Learned estimates of DFT results for possibly hypothetical materials (not first-principles results).

Calculations on In2Mg2O5 (#55) with ML-r²SCAN yield an αV/3 at 300 K of 8.6 ppm/K.
Calculations on MgNi3Se4 (P-43m) with ML-r2SCAN, quasi-harmonic to first order yield a direction-averaged linear expansion coefficient αL(300 K) computed with the r2SCAN functional of 8.0 ppm/K.
With ML-r²SCAN, we obtain for SnCaSi3O9 (#188) an αV/3 at 300 K of 2.3 ppm/K.
With ML-r2SCAN, quasi-harmonic to first order, we obtain for manganese phosphide (#62) a direction-averaged linear expansion coefficient αL(300 K) computed with the r2SCAN functional of 11.8 ppm/K.
With ML-r2SCAN, quasi-harmonic to first order, we obtain for indium zinc sulfide (#121) a direction-averaged linear expansion coefficient αL(300 K) computed with the r2SCAN functional of 7.5 ppm/K.
With ML-r2SCAN, quasi-harmonic to first order, we obtain for AlScPdTe5 (#2) a direction-averaged linear expansion coefficient αL(300 K) computed with the r2SCAN functional of 14.8 ppm/K.
Calculations on Ni3V2O8 (Cmce) with ML-r2SCAN+U yield an αV/3 at 300 K of 7.3 ppm/K.
With ML-r2SCAN, quasi-harmonic to first order, we obtain for Sn5C6 (C2/m) a direction-averaged linear expansion coefficient αL(300 K) computed with the r2SCAN functional of 7.6 ppm/K.